Surrogate-model predictions

Formula  Functional  Remark  Work of separation W_sep [J m-2]
trigonal SrZn2As2(0001)/cubic Ge(111) interface  surrogate r²SCAN+rVV10  -  1.4
monoclinic Pb2O3(10-1)/rock-salt LiF(100) interface  surrogate r²SCAN+rVV10  -  0.5
hexagonal Hf(0001)/cubic AgBr(111) interface  surrogate r²SCAN+rVV10  this method failed a lab check: work of separation  2.2
R-3m Pt2Te3(0001) on P63/mmc Re(10-10)  surrogate r²SCAN+rVV10  -  2